Estimated by a model fitted to DFT

Compound & System & Theory & Remark & ε(-3/-2) − E$_{v}$ [eV] \\
\hline
m-HfO$_{2}$ & molybdenum–calcium complex (Mo$_{\mathrm{Hf}}$–Ca$_{\mathrm{Hf}}$) & estimated HSE & shallow levels aren't counted & 5.07 \\